Approximate values from a learned model for known or invented materials (not simulated directly):

a-Ge–Te–Se (12 at.% Ge, 53 at.% Te and 35 at.% Se) by ML-r2SCAN+rVV10 (remark: a learned potential made the glass) → formation energy 0.02 eV/atom
MgAl2GeAs4 (space group Cmcm) by ML-DFT-r2SCAN → mean lattice thermal conductivity with one isotope of each element at 300 K by the Boltzmann equation in r2SCAN 11.0 W/(m K)
amorphous Si81Ta9Sr10 oxide by an ML model of a learned potential → density 2.90 g/cm³
LaAl0.5Lu0.5O3/Ca0.5Pb0.5SnO3 on KTa0.75Nb0.25O3(001) by an ML model of a dielectric-dependent hybrid + spin-orbit coupling (remark: this method failed a lab check) → electron barrier from the first layer into the second -2.77 eV